Properties predicted by machine learning for real and hypothetical materials.

compound & symmetry & case & functional & result \\
\hline
MgCa2Nb2O8 & P-1 & evaluated at temperature T = 300 K & ML-r2SCAN+U & isotopically pure lattice thermal conductivity 3.07 W/(m K) \\
tetragonal CaWO4 (001)/monoclinic In2Ge2O7 (010) interface & - & - & ML-r2SCAN+rVV10 with HSE06 band edges & valence offset (film less substrate) -0.34 eV \\